Surrogate-model predictions

At the ML-predicted HSE level, a complex of a substitutional carbon impurity at the nitrogen site and an iron interstitial (C_N–Fe_i) in aluminum nitride (AlN) (remark: shallow levels aren't counted) shows a transition level above valence band (+2/+1) of 1.15 eV. According to surrogate HSE, a complex of a substitutional arsenic impurity at the oxygen site and a substitutional beryllium impurity at the hafnium site (AsO–BeHf) in monoclinic ordered Hf0.5Zr0.5O2 [Pc] (ordered alloy structure) (remark: shallow levels aren't counted) has a transition level above valence band (+5/+3) of 1.58 eV. According to ML-HSE, a complex of a substitutional phosphorus impurity at the oxygen site and a lithium interstitial (P_O–Li_i) in antiferrodistortive strontium titanate (remark: shallow levels aren't counted) has a transition level above valence band (+4/+2) of 1.89 eV. According to estimated HSE, a complex of a substitutional calcium impurity at the silicon site and a substitutional fluorine impurity at the oxygen site (CaSi–FO) in α-quartz silica [P3_221] (remark: shallow levels aren't counted) has a transition level above valence band (+2/+1) of 0.45 eV. At the ML-predicted HSE level, Ag on In's site next to Sn on In's site in bixbyite In2O3 [Ia-3] (remark: shallow levels aren't counted) shows a transition level above valence band (+2/+1) of 0.23 eV. At the ML-HSE level, C on O's site next to interstitial Ni in beta-Ga2O3 [C2/m] (remark: shallow levels aren't counted) shows a transition level above valence band (0/-1) of 3.95 eV. At the ML-HSE level, F on O's site next to Zn on Mg's site in MgO [Fm-3m] (remark: shallow levels aren't counted) shows a transition level above valence band (+2/+1) of 0.4 eV. According to estimated HSE, a complex of a substitutional iron impurity at the gallium site and a zinc-on-gallium antisite defect (FeGa–ZnGa) in monoclinic IGZO (InGaZnO4) [P2/m] (ordered alloy structure) (remark: shallow levels aren't counted) has a transition level above valence band (+1/0) of 0.35 eV. At the ML-estimated HSE level, Zn on Al's site next to interstitial F in alpha-Al2O3 [R-3c] (remark: shallow levels aren't counted) shows a transition level above valence band (0/-1) of 1.41 eV. According to surrogate HSE, a complex of a substitutional sulfur impurity at the carbon site and a substitutional sulfur impurity at the silicon site (SC–SSi) in 4H-silicon carbide (remark: shallow levels aren't counted) has a transition level above valence band (+1/0) of 2.63 eV. At the ML-estimated HSE level, Be on Ga's site next to Mo on Ga's site in wurtzite GaN [P63mc] (remark: shallow levels aren't counted) shows a transition level above valence band (+2/+1) of 1.28 eV. At the estimated HSE level, a complex of a substitutional aluminum impurity at the tin site and a substitutional strontium impurity at the tin site (AlSn–SrSn) in cassiterite (tin dioxide) (remark: shallow levels aren't counted) shows a transition level above valence band (0/-1) of 1.03 eV. At the ML-predicted HSE level, a complex of a substitutional molybdenum impurity at the hafnium site and a substitutional zirconium impurity at the hafnium site (MoHf–ZrHf) in monoclinic hafnium oxide [P2_1/c] (remark: shallow levels aren't counted) shows a transition level above valence band (0/-1) of 4.58 eV. At the ML-HSE level, a complex of a substitutional barium impurity at the zirconium site and a substitutional fluorine impurity at the oxygen site (BaZr–FO) in monoclinic zirconia (remark: shallow levels aren't counted) shows a transition level above valence band (+1/-1) of 1.44 eV. At the surrogate HSE level, a complex of a substitutional chlorine impurity at the nitrogen site and a substitutional oxygen impurity at the nitrogen site (ClN–ON) in h-boron nitride (remark: shallow levels aren't counted) shows a transition level above valence band (+3/+2) of 2.38 eV. According to ML-predicted HSE, Ti on Ge's site next to interstitial Fe in rutile GeO2 [P42/mnm] (remark: shallow levels aren't counted) has a transition level above valence band (+3/+2) of 0.77 eV. At the ML-predicted HSE level, a complex of fluorine at a substitutional site and strontium at a substitutional site (FC–SrC) in cubic diamond (carbon) (remark: shallow levels aren't counted) shows a transition level above valence band (0/-1) of 2.27 eV. According to ML-predicted HSE, a complex of a substitutional niobium impurity at the titanium site and a manganese interstitial (Nb_Ti–Mn_i) in anatase titanium dioxide [I4_1/amd] (remark: shallow levels aren't counted) has a transition level above valence band (+4/+3) of 1.91 eV. At the ML-predicted HSE level, a complex of a substitutional tin impurity at the lanthanum site and the oxygen self-interstitial (Sn_La–O_i) in hexagonal lanthanum oxide (remark: shallow levels aren't counted) shows a transition level above valence band (-3/-5) of 5.23 eV. At the surrogate HSE level, Ag on Si's site next to Zn on Si's site in β-Si3N4 [P63/m] (remark: shallow levels aren't counted) shows a transition level above valence band (0/-1) of 0.85 eV. According to surrogate HSE, a complex of a substitutional carbon impurity at the tungsten site and a substitutional lithium impurity at the tungsten site (CW–LiW) in 2H-tungsten diselenide (remark: shallow levels aren't counted) has a transition level above valence band (0/-1) of 0.36 eV. At the ML-predicted HSE level, a complex of a substitutional selenium impurity at the oxygen site and a hydrogen interstitial (Se_O–H_i) in wurtzite beryllium oxide [P6_3mc] (remark: shallow levels aren't counted) shows a transition level above valence band (+3/+2) of 0.39 eV. According to estimated HSE, a complex of a substitutional lithium impurity at the cerium site and a nitrogen interstitial (Li_Ce–N_i) in ceria (CeO2) (remark: shallow levels aren't counted) has a transition level above valence band (-2/-3) of 2.88 eV. According to ML-estimated HSE, a complex of a substitutional silicon impurity at the oxygen site and a lithium interstitial (Si_O–Li_i) in zinc oxide (ZnO) (remark: shallow levels aren't counted) has a transition level above valence band (+3/+1) of 0.59 eV.